Formula & Space group & Case & Functional & Energy to exchange two nearby atoms [eV] \\
\hline
TiV$_2$Fe$_6$Pt$_{15}$Rh$_3$ & P4mm & one platinum and one rhodium atom with their lattice sites swapped, charge: 0 & ML-r²SCAN & -0.15 \\
Rb$_3$CeHo$_2$Te$_6$ & C2/m & one cerium and one holmium atom with their lattice sites swapped, charge: 0 & ML-r²SCAN+rVV10 & 0.00 \\
FeGe$_3$Si$_2$ & Pbcn & one germanium and one silicon atom with their lattice sites swapped, charge: 0 & ML-r²SCAN & 0.00 \\
CuTiO$_3$ & Pnma & one titanium and one copper atom with their lattice sites swapped, charge: 0 & ML-r²SCAN & 1.09 \\
BaHoTi$_2$O$_5$ & P4/mmm & one titanium and one holmium atom with their lattice sites swapped, charge: 0 & ML-r²SCAN+U & 2.51 \\
β-RbSmMo$_2$O$_8$ & - & one samarium and one rubidium atom with their lattice sites swapped, charge: 0 & ML-r²SCAN & 2.53 \\
Ca3Ga3TaRu2O14 & P321 & Ga and Ru on each other's sites, charge: 0 & ML-r²SCAN & 0.63 \\
PbSn$_3$Ge$_4$ & Cmmm & one lead and one tin atom with their lattice sites swapped, charge: 0 & ML-r²SCAN+rVV10 & -0.14 \\
LiSbF$_4$ & I4$_1$/a & one antimony and one lithium atom with their lattice sites swapped, charge: 0 & ML-r²SCAN & 1.82 \\
Ga2W2Se9 & P-1 & Ga and W on each other's sites, charge: 0 & ML-r²SCAN & 1.64 \\
MgCu2-type GdCo$_2$ & - & one gadolinium and one cobalt atom with their lattice sites swapped, charge: 0 & ML-r²SCAN & 2.42 \\
Mg$_2$Al$_2$Ag$_9$Pd$_3$ & P$\bar{3}$m1 & one magnesium and one silver atom with their lattice sites swapped, charge: 0 & ML-r²SCAN & 0.03 \\